Estimates, from a fitted model

# ML-estimated refractive index; ML-estimated band gap E_g [eV]
NdTa0.8Nb0.2O4: 2.12 4.47
LiCo0.91Ni0.09O2: 2.42 1.60
SrTi(GeO3)3 (P-6c2): 1.83 3.86
RbAlGeO4: 1.59 5.98
Sr2Nb2Fe2Pb3O12: 2.43 1.75
KTiNO: 2.26 2.08
NaZn4PO7: 1.73 3.89
BrCl2Tl (R-3m): 2.00 2.65
Sr2IrRuS6: 3.16 0.54
CaAl4S7: 2.16 4.06
HoAl3Hg2O8: 1.99 3.50
KHoTiO4: 2.02 3.94
Eu2Ga(NCl)2: 2.21 1.83
KAlGeH2O5: 1.59 5.64
B2Na2O10WY2 (P2_1/c): 1.85 3.83
Ca0.25Ba0.75O: 1.93 4.32
TeH8Br6N2: 1.99 2.35
K2Mg2(BiO4)3 (P2_13): 2.01 2.51
Zn2.99Y0.01Sb2: 4.21 0.50
SrH4WO6: 1.73 4.42
SrC0.2Ge0.8O3: 1.74 4.91
MgTeO4: 1.88 3.92
K2CaH4Br4O2 (P42/mnm): 1.62 5.73
SrCo3(CO3)4: 1.78 3.80